These calculated values have been blurred a little, so none is exact

polar orthorhombic HfO2, Mg at a site normally held by Hf next to La occupying one Hf site by approximate HSE06 => -1/-3 charge-state transition energy above the VBM 1.76 eV
4H-SiC, first-neighbour pair formed by P substituting for C and the S-on-C substitution by approximate HSE06 => transition level for +3/+2 relative to the VBM 1.92 eV
α-Al2O3, Ge-on-Al substitution with Ge substituting for Al as its nearest neighbour by approximate HSE06 (remark: some electrons of Ge_Al–Ge_Al(-4) may be the host's own) => -2/-4 ionization level above the VBM 8.18 eV
Hf0.5Zr0.5O2 in hafnia's polar orthorhombic form, with Hf and Zr in alternate (001) planes, carbon replacing an oxygen atom paired with substitutional silicon on the hafnium sublattice by approximate HSE06 => +4/+2 charge-state transition energy above the VBM 2.91 eV